Surrogate-model predictions

{"formula": "carbon (C)", "sg": "Fd3̄m", "case": "diffusion of interstitial Bi, diamond-cubic, triply positive", "xc": "ML-predicted HSE06", "migration barrier [eV]": 4.46}